Machine-learning estimates, not calculations

Within surrogate HSE06, the Mg_Hf-O_Hf complex in monoclinic HfO2 (P21/c) (remark: shallow levels aren't counted) is found to have a transition level above valence band (-2/-3) of 3.6 eV. Be on Ga's site next to interstitial Co in wurtzite GaN was studied in estimated HSE06, where its energy released by the reaction Be_Ga(-1) + Co_i(+1) → Be_Ga–Co_i(0) equals 1.15 eV. Within estimated r2SCAN, Ru migration by the interstitial mechanism in ZrO2 (P42/nmc) (tetragonal, charge +2) is found to have a migration energy of 2.75 eV. Within estimated r2SCAN, vacancy-mediated Re_Al (V_Al partner) in the +1 charge state in α-Al2O3 is found to have a diffusion barrier of 3.03 eV. Within ML-estimated HSE06, a Re_Ga substitution beside potassium at a gallium site in β-Ga2O3 (remark: shallow levels aren't counted) is found to have a ε(+1/0) − E_V of 2.18 eV. The Zr_Si-V_Si complex in 4H-SiC was studied in estimated HSE06, where its complex binding energy, Zr_Si(0) + v_Si(-2) → Zr_Si–v_Si(-2) equals 0.77 eV. Zn on Si's site next to interstitial Na in diamond cubic Si (Fd-3m) was studied in ML-HSE06 (remark: shallow levels aren't counted), where its ε(0/-1) − E_V equals 0.26 eV.